glassy As₃₇Sn₃₁Sr₃₂ by ML-r2SCAN meta-GGA (remark: a learned potential made the glass) => DC dielectric constant 21.0
Ta₀.₇₁Al₀.₂₉O₂.₂₁ glass by ML-r2SCAN meta-GGA (remark: a learned potential made the glass) => DC dielectric constant 14.2
Ge₃₇In₁₄Se₄₉ glass by ML-r2SCAN meta-GGA (remark: a learned potential made the glass) => DC dielectric constant 24.0
As₆₂Sn₉Zn₂₉ glass by ML-r2SCAN meta-GGA (remark: a learned potential made the glass) => DC dielectric constant 18.4
Ta₀.₇Zn₀.₃O₂.₀₅ glass by ML-r2SCAN meta-GGA (remark: a learned potential made the glass) => DC dielectric constant 18.0
Si₀.₈₇Ca₀.₁₃O₁.₈₇ glass by ML-r2SCAN meta-GGA (remark: a learned potential made the glass) => DC dielectric constant 4.96
Zr₀.₇Si₀.₁₉Zn₀.₁₁OxNy glass (N/(N+O) = 0.5) by ML-r2SCAN meta-GGA (remark: a learned potential made the glass) => DC dielectric constant 23.9
amorphous N47Si43O10 at 2.878 g/cm³ by ML-r2SCAN meta-GGA (remark: a learned potential made the glass) => DC dielectric constant 8.1
amorphous Sn57Zn18N14In11 oxide by ML-r2SCAN meta-GGA (remark: a learned potential made the glass) => DC dielectric constant 14.4
K₀.₃₄Si₀.₃₂B₀.₂₅Al₀.₀₉O₁.₃₂ glass by ML-r2SCAN meta-GGA (remark: a learned potential made the glass) => DC dielectric constant 5.62
amorphous S53N47 oxynitride with 50% N by ML-r2SCAN meta-GGA (remark: a learned potential made the glass) => DC dielectric constant 5.91
Zr₀.₇₇Mg₀.₂₃O₁.₇₇ glass by ML-r2SCAN meta-GGA (remark: a learned potential made the glass) => DC dielectric constant 21.7
Hf₀.₃₉Zr₀.₂₄Al₀.₁₉Si₀.₁₈O₁.₉₀₅ glass by ML-r2SCAN meta-GGA (remark: a learned potential made the glass) => DC dielectric constant 14.6
amorphous Si64La27B9 oxynitride with 71% N by ML-r2SCAN meta-GGA (remark: a learned potential made the glass) => DC dielectric constant 13.4
W₀.₄₈B₀.₂₁Si₀.₁₉Ge₀.₁₂O₂.₃₇₅ glass by ML-r2SCAN meta-GGA (remark: a learned potential made the glass) => DC dielectric constant 6.87
In₀.₄₉Al₀.₃₈La₀.₁₃O₁.₅ glass by ML-r2SCAN meta-GGA (remark: a learned potential made the glass) => DC dielectric constant 14.5
amorphous Zn46Sn25Mg23Cu6 oxide by ML-r2SCAN meta-GGA (remark: a learned potential made the glass) => DC dielectric constant 13.3
La₀.₄₆Pb₀.₄₂Nb₀.₁₂O₁.₄₁ glass by ML-r2SCAN meta-GGA (remark: a learned potential made the glass) => DC dielectric constant 22.0
Ba₂₁Ge₃₉S₄₀ glass by ML-r2SCAN meta-GGA (remark: a learned potential made the glass) => DC dielectric constant 18.6
Ga₃₃Ge₁₉Sb₂₄Te₂₄ glass by ML-r2SCAN meta-GGA (remark: a learned potential made the glass) => DC dielectric constant 23.6
amorphous Si60Y26Ca14 oxynitride with 47% N by ML-r2SCAN meta-GGA (remark: a learned potential made the glass) => DC dielectric constant 11.7
Ge₁₀Se₃₉Si₅₁ glass by ML-r2SCAN meta-GGA (remark: a learned potential made the glass) => DC dielectric constant 10.5
Zn₀.₇₄In₀.₂₆O₁.₁₃ glass by ML-r2SCAN meta-GGA (remark: a learned potential made the glass) => DC dielectric constant 13.5
B₀.₅₁Al₀.₄₉OxNy glass (N/(N+O) = 0.24) by ML-r2SCAN meta-GGA (remark: a learned potential made the glass) => DC dielectric constant 6.63